# Predictions of a model fitted to DFT for materials that may not exist (not calculations)

We ran ML-r2SCAN+U on Y₂NiO₄ (Pmma, orthorhombic) (at 300 K) and found that its isotopically pure lattice thermal conductivity is 7.3 W/(m·K).
When ScSnS3 (P-1) (at 300 K) is calculated with ML-DFT (r2SCAN), the isotopically pure lattice thermal conductivity is 1.59 W/(m·K).
We ran ML-DFT (r2SCAN) on InCd₂AgS₄ (I4̄, tetragonal) and found that its lattice contribution to the thermal conductivity at 300 K (directional average, single isotope per element, r2SCAN + BTE) is 1.92 W/(m·K).
When TaAuAg₂S₄ (Pmn2₁, orthorhombic) (at 300 K) is calculated with ML-r2SCAN+rVV10, the isotopically pure lattice thermal conductivity is 0.36 W/(m·K).
When Gd₂O₂Se (P3̄m1, trigonal) (at 300 K) is calculated with ML-DFT (r2SCAN), the isotopically pure lattice thermal conductivity is 14.2 W/(m·K).
We ran ML-r2SCAN+D4 on AlSi₂Ge₄P₅ (R3m, rhombohedral) (temperature: 300) and found that its lattice contribution to the thermal conductivity at 300 K (directional average, single isotope per element, r2SCAN + BTE) is 50 W/(m·K).
When RhY₃O₆ (R3̄, rhombohedral) (at 300 K) is calculated with ML-DFT (r2SCAN), the isotopically pure lattice thermal conductivity is 12.0 W/(m·K).
When AgIn₃Cs₂S₆ (I422, tetragonal) (at 300 K) is calculated with ML-r2SCAN+rVV10, the isotopically pure lattice thermal conductivity is 0.62 W/(m·K).
When Zn₅SeTe₄ (I4̄, tetragonal) (temperature: 300) is calculated with ML-DFT (r2SCAN), the lattice contribution to the thermal conductivity at 300 K (directional average, single isotope per element, r2SCAN + BTE) is 13.0 W/(m·K).
When InAs₂Te₆ (P1̄, triclinic) (at 300 K) is calculated with ML-r2SCAN+U, the isotopically pure lattice thermal conductivity is 0.54 W/(m·K).
When Sn₃Hf₂Er₄S₁₆ (P1̄, triclinic) (at 300 K) is calculated with ML-r2SCAN+rVV10, the isotopically pure lattice thermal conductivity is 2.08 W/(m·K).
When Sn₃Ga₈Ge₃O₂₄ (C2/c, monoclinic) is calculated with ML-DFT (r2SCAN), the lattice contribution to the thermal conductivity at 300 K (directional average, single isotope per element, r2SCAN + BTE) is 12.5 W/(m·K).